Approximate values: calculated results with some random noise added.

Note on nitrogen at the oxygen position next to the oxygen vacancy (N_{O}–V_{O}) in anatase (O₂Ti) (remark: a level of N_O–v_O may be missing): metastable (5+/4+) charge transition level above the VBM with approximate DFT (r2SCAN) is 0.5 eV.
The highest saddle-point energy for solute jumps obtained with approximate DFT (r2SCAN) for V_{Rh}-mediated Zr_{Rh} diffusion in Rh (Fm3̄m, fcc) is about 0.80 eV.
The approximate DFT (r2SCAN) prediction for the metastable (2+/+) charge transition level above the VBM of phosphorus at the carbon position next to interstitial hydrogen (P_{C}–Hᵢ) in 4H-CSi is about 1.58 eV.
Question: For Fd3̄m YIr₂(100)/I4̄ ZnAl₂Se₄(100) (remark: this method failed a lab check: a barrier's change between two metals on one substrate), what is the n-type Schottky barrier height in approximate r²SCAN+rVV10 with HSE06 band edges? Answer: about 1.2 eV.
[approximate r²SCAN with HSE06 band edges] The p-type Schottky barrier height for Cu on GaSb(110) (remark: this method failed a lab check: a barrier's change between two contacts on one III–V crystal; this method failed a lab check: a barrier's change between two nitrides or other such compounds on Si or Ge) is about 0.07 eV.
As for monolayer Bi₂Te₃ stacked on monolayer MoSSe (remark: this method failed a lab check: barrier for holes), the ΔE_v (bottom layer relative to the top layer) with approximate r²SCAN+rVV10 with HSE06 band edges comes out at -0.40 eV.
For phosphorus at the carbon position next to scandium at the silicon position (P_{C}–Sc_{Si}) in 4H-CSi (P6₃mc), we find the approximate hybrid DFT (HSE06) E_bind (neutral defects, isolated defects minus complex) to be about 3.49 eV.
For V_{Ti}-mediated Mo_{Ti} diffusion in Ti (P6₃/mmc, hcp), the vacancy formation energy (VFE) expected from approximate DFT (r2SCAN) is 2.57 eV.
With approximate HSE06+SOC, the ΔΦ_Bn for a-Ti₀.₅₀Si₀.₅₀/Si contact sample #8 with Si-site Se in the film (site #13, neighbors 6 × Ti, 1 × Si) is 0.1 eV.
